About these data: all values are estimated by a machine-learned model of the named method and are neither calculated nor measured. Some random noise has been added.

Our ML-r2SCAN+rVV10 estimate of the relaxed work of separation (impurity left on the energetically preferred surface) for Ta(110) on Al2O3(11-20) (corundum structure) with 7.0 atoms of O per square nanometre where the two meet (remark: this method failed a lab check: a work of adhesion's change between two substrates) is 2.6 J/m².
With the ML-HSE06 functional, the neutral-state binding energy for an interstitial Na atom next to Ag on the Ge sublattice in SiGe, ordered as zinc blende (the real alloy is random) works out to 1.89 eV.
If ML-r2SCAN+rVV10 is used for the Zn(0001)/ζ-Fe2N-type W2C(101) boundary decorated with 5.9e14 Mg atoms per square centimetre (remark: this method has passed no lab check, and failed one on pairs that react), the resulting relaxed film-substrate work of separation is 2.06 J/m2.
In this work, the pair binding energy (energy of the isolated neutral defects minus that of the neutral pair) for a defect pair in hafnon, HfSiO4 with the Sc_i defect next to interstitial Fe at the ML-HSE06 level is -0.61 eV.
This section concerns Sn substituting for Si where CoSi meets Si(110) (remark: an idealized interface), whose dopant segregation energy (positive if the dopant prefers the semiconductor interior to every interface site) in ML-r2SCAN is -0.9 eV.
For a system consisting of Pd occupying one W site and an interstitial Cu atom on neighbouring sites in WS2 (P63/mmc) (remark: all defects neutral), the ML-HSE06 defect-pair binding energy is 1.5 eV.
The ML-HSE06 functional places the binding energy of the added interstitial for the complex formed when a single W interstitial joins a dopant-vacancy complex of composition Sb2V in Si (Fd-3m) (remark: all defects neutral) at 2.4 eV.
What does ML-HSE06 give for the complex binding energy (sum of the two neutral formation energies minus that of the neutral pair) of Re occupying one Ge site and a substitutional W atom in adjacent positions in the germanium lattice? about 1.46 eV.
Entry for the Mn interstitial sitting between the Ta2B (relaxed from COD 1511330) film and the Si(110) surface (remark: an idealized interface): ML-r2SCAN best-site segregation energy = about -2.48 eV.
The ML-HSE06 data give the neutral complex binding energy for a pair of adjacent defects in GaP comprising a single Ti atom replacing Ga and the Hf_Ga substitutional defect as 0.4 eV.
We report the ML-r2SCAN+rVV10 relaxed film-substrate work of separation for the Cd(0001)/rock salt-type HfC(001) boundary decorated with O at a coverage of 0.87 ML (remark: this method has passed no lab check, and failed one on pairs that react) as 1.8 J/m2.
The value we adopt for the ML-r2SCAN interface segregation energy (lowest-energy interface site minus semiconductor bulk site) of F at an interstitial site at the Si(111) face beneath a layer of NbGe2 (remark: an idealized interface) is -1.5 eV.
According to ML-r2SCAN, the interfacial work of separation for ZrO2(001) (tetragonal zirconia structure) covered first with 8.9e14 Cl atoms per square centimetre and then with Mo(110) (remark: not checked against measurements) equals 0.2 J/m².
Question: For one H atom in place of a host N atom adjacent to the Mo-on-Al substitution in AlN (P63mc), what is the pair dissociation energy (energy needed to split the neutral pair into isolated neutral defects) in ML-HSE06? Answer: 0.2 eV.
Here the trapping energy (energy released when the neutral cluster binds one more neutral interstitial) for a single Ta interstitial held at a complex of one vacancy and three Sn on adjoining lattice sites in Si is given by ML-HSE06 as 1.8 eV.
ML-HSE06 | the nearest-neighbour pair of interstitial Zr and the Mg_B substitutional defect in BAs | pair binding strength (energy by which the neutral pair lies below its separate neutral constituents) | 2.55 eV
